amorphous SiO2/HfO2 with an oxide layer of Sm, at 3.6×10¹⁴ cations/cm² was studied in ML-r2SCAN (remark: a learned potential made the glass; this method failed a lab check; the HfO2 is largely crystalline), where its gate threshold voltage shift equals -0.492 V.
Within ML-HSE06, C₄H₁₄AlN₂O₆P₂ (C2/c) is found to have a predicted band gap Eg of 7.30 eV.
Within ML-r²SCAN+rVV10 with HSE06 band edges, InGaP₂(100) [zincblende (110)] deposited on BaCu₂O₂(001) is found to have a VBO (InGaP₂ relative to BaCu₂O₂) of 0.33 eV.
Within ML-r²SCAN with HSE06 band edges, a film of tantalum disulfide on 3C-SiC(001) (remark: this method failed a lab check) is found to have an n-type Schottky barrier of 0.02 eV.
The (110) surface of Na2ZnSiO4 (I-4) (from the bulk band edges) was studied in ML-r2SCAN, where its IP equals 5.84 eV.
Na₄CaGe₂Se₆ (C2) was studied in ML-r²SCAN and r²SCAN+rVV10, where its total (electronic + ionic) dielectric constant equals 9.4.
Within ML-r2SCAN, a neutral Ni vacancy in HfNi4Pt (F-43m) (Ni-rich) is found to have a formation energy of 1.46 eV.
Within ML-r²SCAN+rVV10, BiScS2 (Pm-3m) is found to have a modulus of elasticity in shear of 17.4 GPa.